a cubic LaSn3(110)/rhombohedral La2GeI2(0001) Schottky contact was studied in ML-r2SCAN+rVV10 with HSE06 band edges (remark: this method failed a lab check), where its electron barrier equals -0.19 eV.